| formula | symmetry | case | method | remark | result |
|---|---|---|---|---|---|
| In0.25Al0.75As0.375Sb0.625/InAs0.6875P0.3125 on AlAs0.25Sb0.75(001) | - | - | ML-HSE06 + spin-orbit coupling | this method failed a lab check | ΔEc (InAs0.6875P0.3125 relative to In0.25Al0.75As0.375Sb0.625) -1.14 eV |
| Pb2Ti3O8 | C2/m, no. 12 | point defect Fe(Ti) | an ML model of the study of a defect (r²SCAN+rVV10, against HSE06's band edges) | further charges may be stable | ΔEf of the defect at midgap under optimal growth conditions for its formation -0.10 eV |
| non-crystalline yttrium silicon oxynitride (Y0.52Si0.48O1.265N0.316) | - | - | ML-r2SCAN | a learned potential made the glass | formation energy E_f -2.99 eV/atom |
| Ba5Mo4BiO8F21 | P1, no. 1 | - | ML-r2SCAN | - | estimated band gap 3.66 eV |
| Nb2Te | P4/ncc, no. 130 | (001)-oriented surface | ML-r²SCAN+rVV10 | - | specific surface energy 0.26 J/m² |
| PbBiO2At | Pm | Zr on Bi's site, in the growth that favours it most | ML-r²SCAN with HSE06 band edges | further charges may be stable | formation energy for EF in the middle of the band gap 1.45 eV |
| Ca2AsO5 | Pna21 | - | ML-r2SCAN | - | bulk modulus K 75 GPa |
| non-crystalline silicon magnesium oxynitride (Si0.68Mg0.32O0.84N0.56) | - | - | an ML model of a learned potential | - | mass density ρm 2.75 g/cm^3 |